Within ML-r²SCAN, the TiRuIn(10-10) surface (#189) is found to have a vacuum work function of 4.26 eV.
the ErMoB4(110) surface (#55) was studied in ML-r²SCAN, where its vacuum work function equals 4.08 eV.
The (021) surface of SiAgPd (Cmcm) was studied in ML-r²SCAN+rVV10, where its vacuum work function equals 4.60 eV.
the Mo10Ge7(0001) surface (#162) was studied in ML-r²SCAN, where its vacuum work function equals 4.20 eV.